Estimated by a model fitted to DFT

According to surrogate DFT-HSE06, a pair made of a beryllium substitutional on gallium and a zirconium substitutional on indium (Be$_\text{Ga}$–Zr$_\text{In}$) in monoclinic InGaZnO$_{4}$ (IGZO) (P2/m) (ordered alloy phase) has a binding energy of the complex (Be$_\text{Ga}$′ + Zr$_\text{In}^{•}$ → (Be$_\text{Ga}$-Zr$_\text{In}$)$^{×}$, > 0 is attractive) of 0.4 eV.
According to surrogate DFT-HSE06, a pair made of a carbon substitutional on hafnium and interstitial copper (C$_\text{Hf}$–Cu$_\text{i}$) in monoclinic hafnium dioxide has a binding energy of the complex (C$_\text{Hf}$′′′ + Cu$_\text{i}$′ → (C$_\text{Hf}$-Cu$_\text{i}$)′′′′, > 0 is attractive) of 2.95 eV.
According to ML-DFT-HSE06, Mg on B's site next to Sn on B's site in h-BN (P63/mmc) has a binding energy of the complex (E$_{F}$ at the CBM, > 0 is attractive) of 0.03 eV.
At the ML-predicted DFT-HSE06 level, a pair made of an arsenic substitutional on oxygen and a sulfur substitutional on oxygen (As$_\text{O}$–S$_\text{O}$) in alpha-quartz silicon dioxide shows a binding energy of the complex (neutral pair from neutral constituents, > 0 is attractive) of 0.67 eV.
At the ML-DFT-HSE06 level, a pair made of antisite germanium on the silicon sublattice and a phosphorus substitutional on silicon (Ge$_\text{Si}$–P$_\text{Si}$) in zincblende Si$_{0.5}$Ge$_{0.5}$ (ordered alloy phase) shows a binding energy of the complex (E$_{F}$ at midgap, > 0 is attractive) of 0.01 eV.
At the surrogate DFT-HSE06 level, In on Ti's site next to Y on Ti's site in anatase TiO2 (I41/amd) shows a binding energy of the complex (In$_\text{Ti}$′ + Y$_\text{Ti}$′ → (In$_\text{Ti}$-Y$_\text{Ti}$)′′, > 0 is attractive) of -0.14 eV.
According to ML-estimated DFT-HSE06, a pair made of a substitutional phosphorus atom and a substitutional platinum atom (P$_\text{Ge}$–Pt$_\text{Ge}$) in α-germanium has a binding energy of the complex (E$_{F}$ at midgap, > 0 is attractive) of 0.56 eV.
At the ML-predicted DFT-HSE06 level, a pair made of a vacancy and interstitial nickel (V$_\text{Si}$–Ni$_\text{i}$) in diamond cubic silicon (Fd$\bar{3}$m) shows a binding energy of the complex (V$_\text{Si}$′ + Ni$_\text{i}^{×}$ → (V$_\text{Si}$-Ni$_\text{i}$)′, > 0 is attractive) of 1.48 eV.